Task: estimate the ML-r²SCAN result for C$_{13}$H$_{13}$NO$_3$S [P-1, no. 2].
Answer: clamped-ion dielectric permittivity ε(∞) 2.90

Task: estimate the ML-r2SCAN+rVV10 result for SrPd$_2$Bi [Pmmn, no. 59].
Answer: estimated band gap E$_g$ 0.00 eV

Task: estimate the ML-r²SCAN result for Li$_6$TmBiO$_{16}$ [R3m, no. 160].
Answer: modulus of elasticity in shear 38.3 GPa

Q: What does ML-r²SCAN give for amorphous La–Si–B (13 at.% La, 45 at.% Si and 42 at.% B) (remark: a learned potential made the glass)?
A: The density is 4.63 g/cc.